Approximate values from a learned model for known or invented materials (not calculations):

Calculations on Y2MnRu3 (space group R-3m) with ML-r2SCAN yield an estimated band gap with spin-orbit coupling of 0.0 eV.
With ML-r2SCAN+rVV10 shifted to the HSE06 gap, we obtain for Li2HfBr6 (space group R-3) an onset of direct absorption at 1 per μm of 4.5 eV.
Calculations on Mn3RhB4 (space group Pm) with ML-r2SCAN yield an elastic constant (C13) of 136 GPa.
Calculations on Sr2Nb2O7 (space group P-1) (at 300 K) with ML-r2SCAN yield an isochoric heat capacity of 2.0 MJ/(m³ K).